Machine-learning estimates for known or invented materials (not simulated directly)

Na2SrOsO6 (I41/amd), neutral oxygen monovacancy (V_O), O-rich / ML-r²SCAN / formation energy 1.1 eV
Sr5Ir2Au11 (Pmn21) / ML-r2SCAN+rVV10 / bulk modulus 83 GPa
Al2O3 with a ScSb overlayer / ML-r²SCAN (remark: a learned potential made the glass) / unrelaxed work of separation 1.5 J/m²
a-Si–Mg–O–N (28.3 at.% Si, 9.4 at.% Mg, 54.8 at.% O and 7.5 at.% N) / ML-r²SCAN (remark: a learned potential made the glass) / formation energy -2.6 eV/atom
LaIr2(SO4)4 (P-1), at 300 K / ML-r²SCAN / isotopically pure lattice thermal conductivity 1.7 W/(m K)
Ba3Zn2Sn3 (Cmcm) / ML-r²SCAN / plasma frequency 1.0 eV
Bi2O2Te(101)/AgAlTe2(101) interface / ML-r2SCAN+rVV10 with HSE06 band edges / valence offset (film less substrate) 0.0 eV
Ca14As2Pd21Ru3 (P21/m) / ML-r2SCAN+rVV10 / bulk modulus 89 GPa